Calculated results with some random noise added

* HfZrO4 (space group Pc), O at an interstitial site paired with O at an interstitial site at nearest-neighbour distance, an ordered alloy: approximate HSE06 (remark: O_i–O_i(-4) may not be converged) binding energy when E_F lies at mid-gap 0.62 eV
* 4H-SiC, Al on Si's site next to interstitial C: approximate HSE06 stabilization energy of the pair in Al_Si(-1) + C_i(+2) → Al_Si–C_i(+1) 1.56 eV
* monoclinic HfO2, Lu on Hf's site next to Y on Hf's site: approximate HSE06 (remark: the host may rearrange around Lu_Hf–Y_Hf(+2); the host may rearrange around Y_Hf(+1)) binding energy (positive if they attract) (Fermi level at the host's own trapped hole's level) 1.33 eV
* diamond cubic Si (space group Fd-3m), S-on-Si substitution as a nearest neighbour of S at a site normally held by Si: approximate HSE06 binding energy (Fermi level at the conduction band's bottom) 1.96 eV
* α-Al2O3, N-on-O substitution as a nearest neighbour of the Ga-on-Al substitution: approximate HSE06 binding energy associated with Ga_Al(0) + N_O(-1) → Ga_Al–N_O(-1) 0.19 eV
* β-Ga2O3 (space group C2/m), F-on-O substitution paired with S substituting for O at nearest-neighbour distance: approximate HSE06 (remark: the host may rearrange around F_O–S_O(+5); F_O–S_O(+5) may not be converged; S_O(+4) may not be converged; the host may rearrange around S_O(+4)) binding energy evaluated at the host's own trapped hole's level -1.1 eV
* w-AlN, Si_Al substitutional defect adjacent to a vacancy left by a missing N atom: approximate HSE06 pair binding energy at total charge +1 0.12 eV
* bixbyite In2O3, C on O's site next to Mg on In's site: approximate HSE06 (remark: C_O–Mg_In(+3) has rearranged away from the named sites) binding energy (positive if they attract) (Fermi level at the conduction band's bottom) 2.07 eV
* alpha-quartz SiO2 (space group P3221), F at an interstitial site paired with the Al_Si substitutional defect at nearest-neighbour distance: approximate HSE06 (remark: Al_Si–F_i can rearrange into a lower defect; F_i(+1) can rearrange into a lower defect; F_i can rearrange into a lower defect) binding energy (positive if they attract) (Fermi level at the valence band's top) 0.46 eV
* hexagonal La2O3, 1NN complex of a single H interstitial with an interstitial O atom: approximate HSE06 charge-conserving binding energy for H_i(+1) + O_i(+1) → H_i–O_i(+2) -0.27 eV
* wurtzite GaN, 1NN complex of S at a site normally held by N with the H_i defect: approximate HSE06 binding energy evaluated at the valence band's top -0.98 eV
* Ge-I, 1NN complex of a single O interstitial with substitutional Sb on the Ge site: approximate HSE06 neutral complex dissociation energy -0.27 eV